Crystal & Space group & Functional & Conduction spin splitting coefficient α [eV Å] \\
\hline
Cd$_{4}$CaZr$_{5}$O$_{15}$ & P4/mmm, No. 123 & ML-r2SCAN+SOC & 0.0000 \\